Approximate values from a learned model for known or invented materials (not first-principles results).

Q: What does ML-r²SCAN give for K2MnCr2S6 in C2/m?
A: The mean phonon frequency is 219 cm-1.